These calculated values have been blurred a little, so none is exact.

For reference, the approximate r2SCAN with HSE06 band edges n-type SBH for AlGaN$_{2}$(10-10) contacted by Ti$_{2}$N (remark: this method failed its lab check) is 1.9 eV.
Next is a defect pair of a substitutional C impurity at the O site and a substitutional Al impurity at the Zr site (CO–AlZr) in ordered Hf$_{0.5}$Zr$_{0.5}$O$_{2}$ (Pc, #7, an ordered alloy), where approximate r2SCAN puts the minimum energy found with respect to the nearest pair for charge -3 and defect–defect distance 4.09 Å at -0.29 eV.
System: Co migration by the interstitial mechanism in Ga2O3 (C2/m, β-phase, charge +3) (remark: r2SCAN's barrier changed by -0.31 eV from the smaller supercell to the larger, so it may not be converged in the cell's size; At the highest saddle the closed shell isn't the lowest electronic state; If the spin changes on the way, to 4 unpaired electrons, the barrier in r2SCAN in the smaller cell could be as low as 1.05 eV; In r2SCAN, in the smaller cell, this record's own spin lies at only 0.96 eV at the highest saddle of the path with 4 unpaired electrons; If the spin changes on the way, to 2 unpaired electrons, the barrier in r2SCAN could be as low as 0.83 eV; If the spin changes on the way, to 2 unpaired electrons, the barrier in HSE06 could be as low as 0.78 eV; In r2SCAN, in the smaller cell, this record's own spin lies at only 0.80 eV at the highest saddle of the path with 2 unpaired electrons); functional: approximate r2SCAN; upper limit of the migration energy within the (1 0 0) plane: about 2.8 eV.
With exchange and correlation described by approximate HSE06, the (+1/0) CTL above the VBM for Fe on Ga's site next to a vacancy of N in wurtzite GaN (P63mc) is 2.0 eV.
The short answer is that the approximate HSE06 (VASP, unrelaxed) electron Schottky barrier shift Δφ$_{Bn}$ for the Si$_{0.5}$Ge$_{0.5}$/amorphous Ti$_{0.33}$(Si,Ge)0.67 interface (sample 4) with Se in place of Si at site 2 of layer 3 (neighboring atoms: 1 Ge and 3 Si) is -0.39 eV.
Applied to a defect pair of a substitutional Zr impurity at the La site and a substitutional Al impurity at the La site (ZrLa–AlLa) in hexagonal La$_{2}$O$_{3}$, approximate r2SCAN gives the complex binding energy (Al$_\text{La}^{0}$ + Zr$_\text{La}^{+1}$ -> (Al$_\text{La}$–Zr$_\text{La}$)$^{+1}$, positive means attraction) as about 0.11 eV.
